Estimated by a model fitted to DFT

scandium diboride (0001) covered by praseodymium(0001) by ML-predicted r2SCAN+rVV10 => work of interfacial separation 4.1 J/m²